According to ML-r²SCAN+rVV10, amorphous Si0.4La0.24Sn0.24Zn0.12O1.76 (remark: a learned potential made the glass) has an elastic modulus of 84 GPa.
According to ML-r²SCAN+rVV10, amorphous Nb0.24Co0.12Si0.56C0.08 (mass density 2.080 g cm⁻³) (remark: a learned potential made the glass) has an elastic modulus of 145 GPa.
According to ML-r²SCAN+rVV10, amorphous Hf0.61Ta0.39O2.195 (remark: a learned potential made the glass) has an elastic modulus of 128 GPa.
At the ML-r²SCAN+rVV10 level, amorphous SiPSrOxNy (Si:P:Sr = 96:2:2, O:N = 77:23) (remark: a learned potential made the glass) shows an elastic modulus of 100 GPa.
According to ML-r²SCAN+rVV10, amorphous SiBOxNy (Si:B = 53:47, O:N = 61:39) (remark: a learned potential made the glass) has an elastic modulus of 91 GPa.
At the ML-r²SCAN+rVV10 level, amorphous Ag0.29Ge0.13Te0.58 (remark: a learned potential made the glass) shows an elastic modulus of 32.7 GPa.
According to ML-r²SCAN+rVV10, amorphous P68Ga17In15 oxide (remark: a learned potential made the glass) has an elastic modulus of 57 GPa.
At the ML-r²SCAN+rVV10 level, amorphous Hf0.97Nb0.03O2.015 (remark: a learned potential made the glass) shows an elastic modulus of 150 GPa.
According to ML-r²SCAN+rVV10, amorphous SiBOxNy (Si:B = 58:42, O:N = 20:80) (remark: a learned potential made the glass) has an elastic modulus of 185 GPa.
At the ML-r²SCAN+rVV10 level, amorphous As0.31Sb0.14Te0.11Se0.44 (remark: a learned potential made the glass) shows an elastic modulus of 17.4 GPa.
According to ML-r²SCAN+rVV10, amorphous Ge0.31As0.03Te0.21Se0.45 (remark: a learned potential made the glass) has an elastic modulus of 18.3 GPa.
At the ML-r²SCAN+rVV10 level, amorphous Zn0.57Sr0.3Sn0.13O1.13 (remark: a learned potential made the glass) shows an elastic modulus of 77 GPa.